Estimates for ideal, clean interfaces

Within ML-estimated r2SCAN+rVV10, P4/nmm Bi2OS2(001) on Pa-3 PtP2(100) is found to have a W_sep of 1.06 J/m².
Within ML-estimated r2SCAN+rVV10, a film of cubic Ti2C(110) on cubic LaNi2(110) is found to have a W_sep of 3.61 J/m².
Within ML-estimated r2SCAN+rVV10, a film of B2 NdCd(111) on cubic KBr(100) (remark: this method failed a lab check: work of separation) is found to have a W_sep of 0.42 J/m².
Im-3m Mo(111) on Pm-3m TbMg(100) was studied in ML-estimated r2SCAN+rVV10, where its W_sep equals 3.31 J/m².
a film of orthorhombic Nb2C(100) on rhombohedral MgCN2(01-12) was studied in ML-estimated r2SCAN+rVV10 (remark: this method failed a lab check: work of separation), where its W_sep equals 1.31 J/m².
a film of body-centered cubic Nb(100) on hexagonal Zr5Al3C(10-10) was studied in ML-estimated r2SCAN+rVV10, where its W_sep equals 3.54 J/m².
a film of B1 TbTe(100) on cubic perovskite RbCaF3(110) was studied in ML-estimated r2SCAN+rVV10 (remark: this method failed a lab check: work of separation), where its W_sep equals 0.65 J/m².
Within ML-estimated r2SCAN+rVV10, a film of cubic ScSb(100) on face-centered cubic Rh(110) is found to have a W_sep of 3.12 J/m².
Within ML-estimated r2SCAN+rVV10, a film of cubic LaS(100) on face-centered cubic Pb(100) is found to have a W_sep of 0.95 J/m².
a film of trigonal Ta2C(01-11) on tetragonal TaRu(101) was studied in ML-estimated r2SCAN+rVV10, where its W_sep equals 4.36 J/m².
a film of cubic MgAg(110) on cubic SrPd2(111) was studied in ML-estimated r2SCAN+rVV10, where its W_sep equals 1.85 J/m².
Within ML-estimated r2SCAN+rVV10, Fm-3m Co2MnSi(111) on P4/nmm ZrSiS(001) is found to have a W_sep of 1.91 J/m².
Within ML-estimated r2SCAN+rVV10, a film of K(110) on bixbyite-type In2O3(110) (remark: this method failed a lab check: a work of adhesion's change between two substrates) is found to have a W_sep of 1.26 J/m².
a film of monoclinic Nb2Se(001) on cubic Rb2SnCl6(100) was studied in ML-estimated r2SCAN+rVV10 (remark: this method failed a lab check: work of separation), where its W_sep equals 0.39 J/m².
Within ML-estimated r2SCAN+rVV10, a film of hexagonal YGa2(0001) on TiSi2(010) [Cmcm] is found to have a W_sep of 3.12 J/m².
a film of NaCl-type KI(110) on orthorhombic ZrGeTe4(010) was studied in ML-estimated r2SCAN+rVV10, where its W_sep equals 0.16 J/m².
Within ML-estimated r2SCAN+rVV10, Ti(0001) on Mo-ended SrMoO3(001) (cubic perovskite structure) (remark: this method has passed no lab check, and failed one on pairs that react) is found to have a W_sep of 4.1 J/m².
Within ML-estimated r2SCAN+rVV10, a film of Tl(0001) on HfC(001) (remark: this method has passed no lab check, and failed one on pairs that react) is found to have a W_sep of 1.16 J/m².
Pm-3m SrTiO3(110) on Fm-3m CsH(110) was studied in ML-estimated r2SCAN+rVV10, where its W_sep equals 0.76 J/m².
a film of rhombohedral Al4C3(0001) on trigonal BaZnO2(0001) was studied in ML-estimated r2SCAN+rVV10, where its W_sep equals 1.23 J/m².
Within ML-estimated r2SCAN+rVV10, F-43m BeTe(110) on C2/m HgCdO2(11-1) is found to have a W_sep of 0.89 J/m².
R-3c LaCuO3(01-12) on P21/m HfTe3(001) was studied in ML-estimated r2SCAN+rVV10, where its W_sep equals 0.67 J/m².
Im-3m W(100) on P42/mnm RuO2(100) was studied in ML-estimated r2SCAN+rVV10, where its W_sep equals 4.72 J/m².
a film of β-BiF3(101) on M'-type GdTaO4(010) was studied in ML-estimated r2SCAN+rVV10, where its W_sep equals 1.04 J/m².
a film of fcc Cu(111) on orthorhombic InI(010) was studied in ML-estimated r2SCAN+rVV10 (remark: this method failed a lab check: work of separation), where its W_sep equals 0.98 J/m².
Within ML-estimated r2SCAN+rVV10, a film of orthorhombic RbO(011) on rhombohedral Al6Ge5(10-11) is found to have a W_sep of 0.67 J/m².
Within ML-estimated r2SCAN+rVV10, a film of body-centered cubic Li(110) on SiO2(101) [I-42d] (remark: this method failed a lab check: work of separation) is found to have a W_sep of 2.79 J/m².
Within ML-estimated r2SCAN+rVV10, a film of orthorhombic Cu3AsS4(010) on trigonal MgCl2(0001) is found to have a W_sep of 0.2 J/m².
Within ML-estimated r2SCAN+rVV10, Fm-3m TiN(100) on Cmcm CaAg(001) is found to have a W_sep of 1.13 J/m².
a film of hexagonal Sr(10-11) on fcc Cu(110) was studied in ML-estimated r2SCAN+rVV10, where its W_sep equals 1.99 J/m².
I4/mcm Nb5Si3(110) on Im-3m Ta(110) was studied in ML-estimated r2SCAN+rVV10, where its W_sep equals 4.33 J/m².
a film of β-Co(110) on cubic InP(110) was studied in ML-estimated r2SCAN+rVV10 (remark: this method failed a lab check: work of separation), where its W_sep equals 2.7 J/m².